ML-r²SCAN predicts that Ba$_{2}$LuGaSe$_{5}$ (Cmc2$_{1}$) has a formation energy from the elements of -1.9 eV atom⁻¹.
ML-r²SCAN gives Zr$_{12}$InCo$_{2}$Cu$_{2}$Si$_{4}$ (Amm2) a plasma frequency of 2.1 eV.